Surrogate-model predictions

With surrogate HSE06, we obtain for Na on Hf's site next to Ta on Hf's site in HfO2 (Pca21) (remark: shallow levels aren't counted) a (+1/0) charge transition level above the VBM of 0.83 eV.